(100) MoPaBa2O6 surface [Fm-3m, #225], from the bulk band edges; ML-HSE06; ionization potential (IP) 2.67 eV
(001) mullite-type Ga2Al2Bi2O9 surface, from the bulk band edges; ML-HSE06; ionization potential (IP) 5.64 eV
(111) RuSeS surface [Pmn2_1, #31], from the bulk band edges; ML-r2SCAN; ionization potential (IP) 5.41 eV
K2TlZn2F7 [I4/mmm], (103) surface, from the bulk band edges; ML-HSE06; ionization potential (IP) 7.14 eV
(100) RhAsS surface [Pca2_1, #29], from the bulk band edges; ML-HSE06; ionization potential (IP) 6.05 eV
(100) β-U2Na2O7 surface, from the bulk band edges; ML-r2SCAN; ionization potential (IP) 5.24 eV
(111) Ba2Nb6O21S2 surface [C2/m, #12], from the bulk band edges; ML-HSE06; ionization potential (IP) 7.54 eV
FeSO4·4H2O [P21/c], (010) surface, from the bulk band edges; ML-r2SCAN; ionization potential (IP) 4.88 eV
CuNbS3 [Pnma], (101) surface, from the bulk band edges; ML-r2SCAN; ionization potential (IP) 5.48 eV
(010) FePr2BaO5 surface [Immm, #71], from the bulk band edges; ML-HSE06 (remark: 4f levels left out); ionization potential (IP) 4.47 eV
(10-1) Sb6O13 surface [P2_1/m, #11], from the bulk band edges; ML-HSE06; ionization potential (IP) 6.94 eV
(011) MgSr4S5 surface [Immm, #71], from the bulk band edges; ML-HSE06; ionization potential (IP) 5.25 eV
(001) CuZn2P2O8 surface [P-1, #2], from the bulk band edges; ML-HSE06; ionization potential (IP) 8.58 eV
(101) PaLiNaS3 surface [P-42m, #111], from the bulk band edges; ML-r2SCAN; ionization potential (IP) 3.64 eV
TlGdMo2O8 [P-3m1], (0001) surface, from the bulk band edges; ML-r2SCAN; ionization potential (IP) 7.32 eV
(0001) AlGdO3 surface [P6_3/mmc, #194], from the bulk band edges; ML-HSE06; ionization potential (IP) 7.07 eV
(101) EuNa2GeTe4 surface [I-42m, #121], from the bulk band edges; ML-r2SCAN; ionization potential (IP) 3.56 eV
(010) TlZnGeO4H surface [Pmn2_1, #31], from the bulk band edges; ML-r2SCAN; ionization potential (IP) 5.97 eV
(100) NaSi2N3 surface [Cmc2_1, #36], from the bulk band edges; ML-r2SCAN; ionization potential (IP) 4.91 eV
(10-10) TiHfSr3GeO9 surface [P3m1, #156], from the bulk band edges; ML-HSE06; ionization potential (IP) 7.10 eV
(101) MgCs2Cl4 surface [Pnma, #62], from the bulk band edges; ML-HSE06; ionization potential (IP) 7.79 eV
Zn2InTaN4 [Pmn21], (010) surface, from the bulk band edges; ML-r2SCAN; ionization potential (IP) 5.83 eV
(20-1) U2Tl2O7 surface [C2/m, #12], from the bulk band edges; ML-HSE06; ionization potential (IP) 6.37 eV
(001) Sn2H5C2N3 surface [P2_1, #4], from the bulk band edges; ML-HSE06; ionization potential (IP) 5.11 eV
K2MnU3O11 [R-3c], (11-20) surface, from the bulk band edges; ML-r2SCAN+U; ionization potential (IP) 5.76 eV
TlHSeO4 [P21/m], (012) surface, from the bulk band edges; ML-r2SCAN; ionization potential (IP) 7.29 eV
(101) In4P3As surface [I-42m, #121], from the bulk band edges; ML-r2SCAN+rVV10; ionization potential (IP) 5.09 eV
(001) YOCl surface [P4/nmm, #129], from the bulk band edges; ML-r2SCAN+rVV10; ionization potential (IP) 7.86 eV
(100) TaVO5 surface [P1, #1], from the bulk band edges; ML-HSE06; ionization potential (IP) 9.33 eV
Ba3Bi2(PO4)4 [C2/c], (110) surface, from the bulk band edges; ML-r2SCAN; ionization potential (IP) 6.51 eV
TlFe2S3 [P21/m], (100) surface, from the bulk band edges; ML-HSE06; ionization potential (IP) 5.75 eV
Rb2Na(TiO3)(HTiO3)·2H2O [Pnma], (011) surface, from the bulk band edges; ML-r2SCAN+rVV10; ionization potential (IP) 5.41 eV